Machine-learning estimates, not calculations

- cubic HfW2 (100) grown on orthorhombic perovskite SrRuO3 (010): estimated r2SCAN+rVV10 separation work 5.77 J/m2
- rock-salt InTe (110) grown on monoclinic Cu2GeS3 (010): estimated r2SCAN+rVV10 (remark: this method failed a lab check: work of separation) separation work 0.67 J/m2
- I-4 Ni3P(101) on Pm-3m LaCd(110): estimated r2SCAN+rVV10 separation work 3.02 J/m2
- P4132 Nb3Al2C(110) on P4mm BaTiO3(110): estimated r2SCAN+rVV10 (remark: this method failed a lab check: work of separation) separation work 1.97 J/m2
- W (110) in contact with TiB (101) (FeB type): estimated r2SCAN+rVV10 (remark: this method has passed no lab check, and failed one on pairs that react) ideal work of separation (W_sep) 4.45 J/m2
- hexagonal NbSe2 (0001) grown on tetragonal Y2BiO2 (103): estimated r2SCAN+rVV10 separation work 0.95 J/m2
- P63/mmc Os(0001) on P-3m1 ZrTe2(0001): estimated r2SCAN+rVV10 separation work 1.21 J/m2
- R32 Ni3Se2(10-11) on Cmce Ba5Sb4(100): estimated r2SCAN+rVV10 (remark: this method failed a lab check: work of separation) separation work 1.07 J/m2
- Cmcm V2B3(010) on P63/mmc BN(0001): estimated r2SCAN+rVV10 (remark: this method failed a lab check: work of separation) separation work 1.3 J/m2
- hexagonal Cd (0001) grown on hexagonal Pt2Si3 (0001): estimated r2SCAN+rVV10 separation work 1.68 J/m2
- C-type Dy2O3 (110) grown on rhombohedral LaAlO3 (11-20): estimated r2SCAN+rVV10 separation work 2.15 J/m2
- P6/mmm BaAg5(11-21) on Pm-3m PdCu3(110): estimated r2SCAN+rVV10 separation work 2.43 J/m2
- cubic LaRh2 (110) grown on cubic TiW (110) [bcc (110)]: estimated r2SCAN+rVV10 separation work 4.36 J/m2
- cubic TiN (100) grown on TaN (11-20) (P-62m): estimated r2SCAN+rVV10 separation work 3.04 J/m2
- tetragonal Fe2B (101) grown on rock-salt LiF (100): estimated r2SCAN+rVV10 (remark: this method failed a lab check: work of separation) separation work 0.38 J/m2
- cubic AlSb (110) grown on cubic BP (100): estimated r2SCAN+rVV10 separation work 1.64 J/m2